Surrogate-model predictions

Calculations on the 1NN complex of an extra Cu atom between lattice sites with one La atom in place of a host B atom in hexagonal BN with ML-HSE06 yield an energy lowering upon pairing, La_B(+1) + Cu_i(+1) → La_B–Cu_i(+2) of 0.61 eV.